Estimated by a model fitted to DFT

Task: estimate the ML-predicted HSE06 result for a complex of Cd substituting for Zr and the N-on-O substitution at nearest-neighbour separation in monoclinic ZrO2.
Answer: binding energy (positive if they attract) (Fermi level at mid-gap) -0.43 eV

Task: estimate the ML-estimated HSE06 result for interstitial Cu next to interstitial H in C [Fd-3m].
Answer: binding energy (positive if they attract) (Fermi level at mid-gap) 1.73 eV

Q: What does estimated HSE06 give for Nb substituting for Si adjacent to Cd on the Si sublattice in alpha-quartz SiO2 [P3221] (remark: shallow levels aren't counted)?
A: The 0/-1 level, VBM-referenced is 2.12 eV.

Task: estimate the ML-HSE06 result for the O vacancy next to a Ni_i interstitial in rock-salt MgO (remark: shallow levels aren't counted).
Answer: transition level for +2/+1 relative to the VBM 2.84 eV

Task: estimate the surrogate HSE06 result for Zn on B's site next to interstitial H in bulk hexagonal BN (remark: shallow levels aren't counted).
Answer: ε(0/-2) − E_V 4.6 eV

Task: estimate the ML-predicted HSE06 result for a Cr_i interstitial paired with a Hf_i interstitial in monoclinic HfO2 (remark: shallow levels aren't counted).
Answer: thermodynamic charge transition level (-1/-2) from the valence band 5.42 eV

Q: What does ML-HSE06 give for N on O's site next to interstitial F in Cu2O [Pn-3m] (remark: shallow levels aren't counted)?
A: The transition level above valence band (+1/0) is 0.13 eV.

Task: estimate the ML-estimated HSE06 result for Ge on the Hf sublattice directly beside the Hf vacancy in hafnon (HfSiO4) (remark: shallow levels aren't counted).
Answer: energy of the +1/0 transition above the valence band top 0.91 eV

Task: estimate the ML-predicted HSE06 result for a Cr interstitial next to interstitial Li in diamond-cubic Ge [Fd-3m].
Answer: binding energy of the +2 complex 0.02 eV

Task: estimate the ML-estimated HSE06 result for the 1NN complex of the Te-on-O substitution with the Sn monovacancy in rutile SnO2 [P42/mnm].
Answer: pair binding energy for a Fermi level at the valence band's top 6.79 eV

Task: estimate the estimated r2SCAN result for interstitial Mn atoms carrying total charge +2 in BAs (zinc-blende).
Answer: rate-limiting migration barrier 1.88 eV

Q: What does ML-HSE06 give for the Sn-on-Zn substitution directly beside the Ta-on-Zn substitution in zincite (ZnO)?
A: The binding energy of the complex formed via Sn_Zn(+1) + Ta_Zn(+1) → Sn_Zn–Ta_Zn(+2) is -0.01 eV.

Q: What does ML-HSE06 give for Sb on Ga's site next to interstitial Mn in beta-Ga2O3 [C2/m]?
A: The energy gain upon Sb_Ga(0) + Mn_i(+1) → Sb_Ga–Mn_i(+1) is 0.33 eV.

Task: estimate the estimated HSE06 result for Mo(i) in the 0 charge state in zinc-blende ZnS.
Answer: kinetic barrier to long-range diffusion 1.12 eV

Task: estimate the ML-predicted HSE06 result for the Ba_Ga-F_i complex in CuAu-I ordered InGaAs2 [P-4m2] (an ordered alloy).
Answer: reaction energy gain for Ba_Ga(+1) + F_i(-1) → Ba_Ga–F_i(0) 0.99 eV

Task: estimate the ML-HSE06 result for a K atom occupying a Hf site next to Y replacing a Zr atom in HfZrO4 [Pc] (an ordered alloy) (remark: shallow levels aren't counted).
Answer: 0/-2 level, VBM-referenced 1.19 eV